At the ML-r2SCAN+rVV10 level, Ba6Sr3Ca5Al4Se20 in P2/m (remark: without LO-TO splitting) shows an ω_max(Γ) of 434 cm^-1. At the ML-r2SCAN level, amorphous SiO2/HfO2 with an oxide layer of 75% C and 25% B (remark: a learned potential made the glass; this method failed a lab check; the HfO2 is largely crystalline) shows a ΔVt of -0.52 V. At the ML-r2SCAN level, the (111) surface of monoclinic MgZrPd in C2/m shows a vacuum work function of 3.7 eV. According to ML-r2SCAN+rVV10, the (131) surface of orthorhombic CaMn₃Se₄ in Cmmm has an IP of 4.6 eV. At the ML-HSE06 level, tetragonal Hf₃Ti₆Mn₁₃Ga₂₇ in P4mm shows a predicted bandgap of 0.0 eV. At the ML-r2SCAN+rVV10 with HSE06 band edges level, the LaOCl (001)–Na (110) interface shows an electron barrier height of 0.5 eV. According to ML-r2SCAN, KAu6Zn2 in P-43m has a shear modulus G of 20 GPa. According to an ML model of a learned potential, a-Si₀.₆₇La₀.₃₃O₀.₉₂N₀.₆₁ has a density ρ of 4.2 g/cm^3. According to ML-r2SCAN+rVV10 with HSE06 band edges, P4/mmm TiAlN2(001) [rock salt (100)] on I41/a BaMoO4(112), fit 2 (remark: this method failed a lab check) has an electron barrier height of 0.5 eV. According to ML-r2SCAN with HSE06 band edges, NbZn3 on α-Ga2O3(0001) (remark: this method failed a lab check) has an electron barrier height of 1.1 eV. According to ML-HSE06 on a learned potential's paths, La diffusion via vacancies in monoclinic LaTaSe₄ in P2/c (ion charge: 3, path: the easiest) has an activation barrier for hopping of 1.4 eV. At the ML-r2SCAN level, the (11̄0) surface of triclinic Ba₃TiSi₂O₉ in P1̄ shows a surface formation energy of 0.7 J/m2. According to ML-r2SCAN, an AgPt electrode on Al₂O₃, with 7 O/nm² at the interface (remark: a learned potential made the glass) has a rigid work of separation of 2.1 J/m2. At the ML model of a dielectric-dependent hybrid with spin–orbit coupling level, the β-AlIn₀.₂₅Ga₀.₇₅O₃/β-AlGaO₃ heterojunction (substrate: β-Al₀.₅In₀.₂₅Ga₁.₂₅O₃(010)) (remark: this method failed a lab check) shows a conduction band discontinuity ΔEc (positive if higher in the second layer) of 0.4 eV. At the ML-r2SCAN level, the (101̄3) surface of trigonal TiV₄Al₅ in P3m1 shows a vacuum work function of 4.3 eV. According to ML-r2SCAN+U+rVV10, orthorhombic Li₃VF₆ has a formation energy from the elements of -3.2 eV/atom. According to ML-r2SCAN+U, triclinic Mn(SeO₄)F in P1̄ has a formation energy from the elements of -1.4 eV/atom. At the ML-r2SCAN+rVV10 level, a bilayer of Ta₂Se₃ (remark: this method failed a lab check) shows a separation energy per unit area of 0.36 J/m2. According to ML-HSE06, a-Te₇₄Ga₂₆ (remark: a learned potential made the glass) has a predicted electronic gap not counting tail states of 1.4 eV. At the ML-r2SCAN level, the (001) surface of TiCuAu in Pnma shows a vacuum work function of 4.5 eV. According to ML-r2SCAN+rVV10, monolayer PdS₂ in contact with NbSe₂ has an unrelaxed W_sep of 0.3 J/m2. At the ML-r2SCAN+rVV10 level, monoclinic FrK₆Sr₃Th₃Bi₅S₂₀ in P2₁/c shows an effective mass (holes) of 1.4 m_e. At the ML-r2SCAN+rVV10 level, bilayer Nb2TeS6 (remark: this method failed a lab check) shows a separation energy per unit area of 0.32 J/m2. According to ML-r2SCAN+rVV10, tetragonal CuAu (101) on cubic InSb (110) (remark: this method failed a lab check) has a work of separation per unit area of 1.3 J/m2. According to ML-r2SCAN, tetragonal YCe₄N₄ in I4/m has a formation energy from the elements of -1.5 eV/atom. According to ML-vdW-DF-cx, tetragonal CuZnMn in I4̄m2 has a formation energy from the elements of 0.1 eV/atom. According to ML-r2SCAN+rVV10, triclinic Cu₂CdP₈ in P1̄ (300 K) has a phonon thermal conductivity of the isotopically pure crystal of 1.5 W/(m·K). According to ML-PBEsol, CrWO2 in C2/m has a predicted bandgap of 0.0 eV. According to ML-r2SCAN+U, Ag4MgFe3(PO4)4 in C2/c has a predicted bandgap of 1.8 eV. At the ML-r2SCAN level, amorphous SiO2/HfO2 with an oxide layer of 50% Ag and 50% Sm (remark: a learned potential made the glass; this method failed a lab check; the HfO2 is largely crystalline) shows a ΔVt of -0.84 V. At the ML-r2SCAN level, monoclinic YAgO₂ in P2₁/c shows an effective mass (holes) of 1.4 m_e. At the ML-HSE06 level, C2H8Nb2N2S2 in C2/m shows a predicted bandgap of 2.2 eV.